# Approximate values from a learned model for materials that may not exist (not first-principles results)

Formula  Functional  ΔG_seg (bulk → GB) [eV]
I-doped hcp-Co at 650 K  ML-r²SCAN  -1.15
C-doped hcp-Co at 400 K  ML-r²SCAN  -0.58